Approximate values: calculated results with some random noise added.

The table lists the approximate HSE06 hybrid DFT metastable charge-state transition level (−/2−) referenced to the VBM for a complex of O incorporated on the As sublattice and O incorporated on the As sublattice in AlAs (aluminium arsenide) (remark: the host may rearrange around O_As–O_As(-2)) as 1.79 eV.
When a complex of a P monovacancy and Si incorporated on the Ga sublattice in GaP (gallium(III) phosphide) (remark: Si_Ga–v_P can rearrange into a lower defect) is treated with approximate r2SCAN meta-GGA, the metastable charge-state transition level (+/0) referenced to the VBM is about 0.63 eV.
For a complex of N incorporated on the O sublattice and Ge incorporated on the Y sublattice in bixbyite yttrium(III) oxide, approximate HSE06 hybrid DFT gives the metastable charge-state transition level (2+/+) referenced to the VBM as about 1.35 eV.
For the metastable charge-state transition level (+/0) referenced to the VBM of Sn on Si's site next to interstitial Cu in α-quartz SiO2 (P3221), approximate HSE06 hybrid DFT yields about 5.1 eV.
Using approximate r2SCAN meta-GGA, we find that the metastable charge-state transition level (5+/4+) referenced to the VBM for a complex of Zr incorporated on the In sublattice and N incorporated on the O sublattice in bixbyite indium sesquioxide (Ia$\bar{3}$, #206) (remark: N_O–Zr_In(+5) may not be converged) is about 0.2 eV.
In approximate HSE06 hybrid DFT, the metastable charge-state transition level (0/−) referenced to the VBM associated with Nb on Zr's site next to interstitial O in monoclinic ZrO2 (P21/c) is about 1.80 eV.
In this work, the metastable charge-state transition level (+/0) referenced to the VBM for N on O's site in cubic Y2O3 (Ia-3) at the approximate HSE06 hybrid DFT level is 1.58 eV.
Approximate HSE06 hybrid DFT metastable charge-state transition level (+/0) referenced to the VBM for O on P's site next to Sn on In's site in zinc-blende InP (F-43m): 0.1 eV.
For a complex of an O monovacancy and Cl incorporated on the O sublattice in ZnO (zinc(II) oxide), the metastable charge-state transition level (2+/+) referenced to the VBM expected from approximate HSE06 hybrid DFT is about 0.8 eV.
The approximate HSE06 hybrid DFT prediction for the metastable charge-state transition level (5+/4+) referenced to the VBM of a complex of F incorporated on the O sublattice and C incorporated on the O sublattice in beta-gallia (remark: C_O–F_O(+5) may not be converged) is 1.95 eV.
The predicted metastable charge-state transition level (2+/+) referenced to the VBM for a complex of a H interstitial defect and Ta incorporated on the Hf sublattice in ferroelectric orthorhombic hafnium dioxide, using approximate r2SCAN meta-GGA, is about 3.33 eV.
What does approximate r2SCAN meta-GGA give for the metastable charge-state transition level (+/0) referenced to the VBM of a complex of a Zn monovacancy and Mg incorporated on the Zn sublattice in InGaZnO$_4$ (indium gallium zinc oxide) (P2/m, #10, chemically ordered alloy) (remark: the host may rearrange around Mg_Zn–v_Zn(+1); a lower state of Mg_Zn–v_Zn(+1) may be missing; the host may rearrange around Mg_Zn–v_Zn(0))? about 0.04 eV.
According to approximate r2SCAN meta-GGA, the metastable charge-state transition level (0/−) referenced to the VBM for a complex of a H interstitial defect and a H interstitial defect in zircon-type hafnium orthosilicate equals about 5.6 eV.
Based on approximate r2SCAN meta-GGA, the metastable charge-state transition level (3+/2+) referenced to the VBM for a complex of an O monovacancy and F incorporated on the O sublattice in Si$_2$N$_2$O (disilicon dinitride oxide) (Cmc2$_1$, #36) is estimated at 0.62 eV.
For the metastable charge-state transition level (3+/2+) referenced to the VBM for a complex of C incorporated on the P sublattice and Be incorporated on the In sublattice in InP (indium(III) phosphide) (remark: Be_In–C_P(+3) has rearranged away from the named sites), the approximate r2SCAN meta-GGA value is 0.09 eV.
For a complex of Sr incorporated on the La sublattice and F incorporated on the O sublattice in A-lanthanum(III) oxide, the approximate HSE06 hybrid DFT metastable charge-state transition level (−/2−) referenced to the VBM is about 4.6 eV.
In approximate r2SCAN meta-GGA, the metastable charge-state transition level (3+/2+) referenced to the VBM associated with a complex of W incorporated on the Hf sublattice and N incorporated on the O sublattice in ordered Hf$_{0.5}$Zr$_{0.5}$O$_2$ (Pc, #7, chemically ordered alloy) (remark: a level of N_O–W_Hf may be missing) is 0.4 eV.
Approximate r2SCAN meta-GGA | a complex of a Si-on-N antisite defect and O incorporated on the N sublattice in beta-trisilicon tetranitride | metastable charge-state transition level (2+/+) referenced to the VBM | 2.44 eV
